# A fitted model's guesses for possibly hypothetical materials (not simulated directly)

Q: What does ML-r²SCAN give for the (2 2 -1) Y4SiSbTe2 surface (space group P2/m)?
A: The work function is 3.42 eV.

Q: What does ML-HSE06 give for melt-quenched amorphous S54Te21Si14As11 (remark: a learned potential made the glass)?
A: The estimated gap without tail states is 2.21 eV.

Q: What does ML-r²SCAN give for the a-SiO2/a-HfO2 interface with Bi–Be oxide interlayer (cation ratio 75:25) (remark: a learned potential made the glass; this method failed a lab check; the HfO2 is largely crystalline)?
A: The threshold shift is -0.615 V.

Q: What does ML-r²SCAN give for Pd on O-terminated diamond(111)?
A: The interface energy is -0.47 J/m².